Neural-network predictions (not first-principles results):

* MgB7 [Imma]: ML-r2SCAN Tr(κL)/3 of the isotopically pure material at 300 K (BTE, r2SCAN functional) 13.2 W/(m·K)
* ZnCrAlS4 [Imma], at 300 K: ML-r2SCAN isotopically pure lattice thermal conductivity 15.8 W/(m·K)
* orthorhombic Cd3SeO2 [#36], temperature: 300: ML-r2SCAN+rVV10 Tr(κL)/3 of the isotopically pure material at 300 K (BTE, r2SCAN functional) 2.51 W/(m·K)
* monoclinic GeHfON2 [#4], 300 K: ML-r2SCAN isotopically pure lattice thermal conductivity 17.1 W/(m·K)
* cubic CsLuHgTe3 [#217], temperature: 300: ML-r2SCAN+rVV10 Tr(κL)/3 of the isotopically pure material at 300 K (BTE, r2SCAN functional) 0.53 W/(m·K)
* AlSi2C2N [P3m1]: ML-r2SCAN Tr(κL)/3 of the isotopically pure material at 300 K (BTE, r2SCAN functional) 319 W/(m·K)
* cubic RbK2P [#225], temperature: 300: ML-r2SCAN Tr(κL)/3 of the isotopically pure material at 300 K (BTE, r2SCAN functional) 0.86 W/(m·K)
* triclinic Lu2Cu(SeO4)2(TeO3)2 [#2], 300 K: ML-r2SCAN isotopically pure lattice thermal conductivity 2.21 W/(m·K)
* tetragonal GdPaZr6O16 [#119]: ML-r2SCAN Tr(κL)/3 of the isotopically pure material at 300 K (BTE, r2SCAN functional) 2.45 W/(m·K)
* Ca2H3F [R-3], at 300 K: ML-r2SCAN isotopically pure lattice thermal conductivity 4.9 W/(m·K)
* orthorhombic Y2CuO4 [#64], 300 K: ML-r2SCAN isotopically pure lattice thermal conductivity 7.0 W/(m·K)
* tetragonal CdAlCl4 [#112], 300 K: ML-r2SCAN isotopically pure lattice thermal conductivity 0.47 W/(m·K)
* cubic Sr4AlFe5O13 [#212], 300 K: ML-r2SCAN+U isotopically pure lattice thermal conductivity 1.97 W/(m·K)
* tetragonal Fr2MnTiTe4 [#121], 300 K: ML-r2SCAN+rVV10 isotopically pure lattice thermal conductivity 0.71 W/(m·K)
* monoclinic Ag2B2SeS3 [#5]: ML-r2SCAN+rVV10 Tr(κL)/3 of the isotopically pure material at 300 K (BTE, r2SCAN functional) 1.33 W/(m·K)
* cubic Rb2LiGaF6 [#225], temperature: 300: ML-r2SCAN Tr(κL)/3 of the isotopically pure material at 300 K (BTE, r2SCAN functional) 1.98 W/(m·K)